Machine-learning estimates, not calculations

Compound	Method	Remark	Interface separation energy [J m⁻²]
B2 TbMg(100)/tetragonal CdZnTe2(100) [zincblende (110)] interface	ML-predicted r2SCAN+rVV10	this method failed a lab check: work of separation	2.08
cubic yttrium phosphide (100)/tetragonal titanium aluminide (110) interface	ML-predicted r2SCAN+rVV10	-	2.14
P42/mnm IrO2(110) on P21/m Ta2Se3(10-1)	ML-predicted r2SCAN+rVV10	-	1
C2/m TaTe2(20-1) on Pm-3m TiIr3(111)	ML-predicted r2SCAN+rVV10	-	1.71